Estimates for ideal, clean interfaces

| Compound | Theory | Remark | Ideal work of separation [J/m²] |
|---|---|---|---|
| Ag₂F(011̄1) [P3̄m1] on a Pd(111) [Fm3̄m] substrate | ML-r2SCAN+rVV10 | - | 2.1 |
| GdNbO₄(110) [C2/c] on an YFeO₃(110) [Pnma] substrate | ML-r2SCAN+rVV10 | - | 1.5 |
| Al₅C₃N(0001) [P6₃/mmc] on a CaCrO₄(101) [I4₁/amd] substrate | ML-r2SCAN+rVV10 | - | 0.8 |
| V₃S(110) [I4̄2m] on a Ti₆O(0001) [P3̄1c] substrate | ML-r2SCAN+rVV10 | - | 4 |
| RuB₂(110) [Pmmn] on a TiH₂(101) [I4/mmm] substrate | ML-r2SCAN+rVV10 | - | 3.2 |
| Ni₃N(112̄1) [P6₃22] on a Mn₂Au(110) [I4/mmm] substrate | ML-r2SCAN+rVV10 | - | 3.3 |
| Fm-3m VH2(110) on P4/mmm MnPt(001) | ML-r2SCAN+rVV10 | - | 3.4 |
| Rh₂P(110) [Fm3̄m] on an Os(0001) [P6₃/mmc] substrate | ML-r2SCAN+rVV10 | - | 4.2 |
| Ta₅N₆(0001) [P6₃/mcm] on a TlI(010) [Cmcm] substrate | ML-r2SCAN+rVV10 | this method failed a lab check: work of separation | 1.3 |
| CuZn(110) coating on MgGa₂O₄(001) (spinel structure) | ML-r2SCAN+rVV10 | this method failed a lab check: a work of adhesion's change between two substrates | 0.7 |
| Sn(100) coating on Mg-ended MgB₂(0001) (aluminium diboride structure) | ML-r2SCAN+rVV10 | this method has passed no lab check, and failed one on pairs that react | 1.6 |
| AgLaOS(001) [P4/nmm] on a Ge(111) [Fd3̄m] substrate | ML-r2SCAN+rVV10 | - | 1.2 |
| Im-3m Li(111) on P-3m1 CaI2(0001) | ML-r2SCAN+rVV10 | this method failed a lab check: work of separation | 0.2 |
| SrSe(100) [Fm3̄m] on a RuSe₂(100) [Pa3̄] substrate | ML-r2SCAN+rVV10 | - | 0.7 |
| Be(0001) coating on IrSi(011) (MnP structure) | ML-r2SCAN+rVV10 | this method has passed no lab check, and failed one on pairs that react | 2.9 |
| Sr₃SnO(110) [Pm3̄m] on an AlTi₄N₃(0001) [P6₃/mmc] substrate | ML-r2SCAN+rVV10 | - | 1.3 |
| PrAlO₃(011̄2) [R3̄c] on a ZnAl₂Te₄(100) [I4̄] substrate | ML-r2SCAN+rVV10 | - | 0.6 |
| ZrSiO₄(100) [I4₁/amd] on a Pb₃O₄(110) [Pbam] substrate | ML-r2SCAN+rVV10 | - | 0.9 |
| C2/m NbSb2(10-1) on P-62m Pd2Si(11-21) | ML-r2SCAN+rVV10 | - | 1.7 |
| ZrGe₂(010) [Cmcm] on a Bi₂GeO₅(100) [Cmc2₁] substrate | ML-r2SCAN+rVV10 | this method failed a lab check: work of separation | 2.7 |
| Pd₃S(110) [Cmcm] on an AgAlTe₂(110) [I4̄2d] substrate | ML-r2SCAN+rVV10 | this method failed a lab check: work of separation | 1.6 |
| I4/mcm Fe2B(101) on Fm-3m MgS(100) | ML-r2SCAN+rVV10 | this method failed a lab check: work of separation | 0.8 |
| Pm-3m TmTl(110) on Pnma PtSi(011) | ML-r2SCAN+rVV10 | - | 2.5 |
| P4/mbm Ta3B2(110) on R-3m PdCoO2(0001) | ML-r2SCAN+rVV10 | - | 5.7 |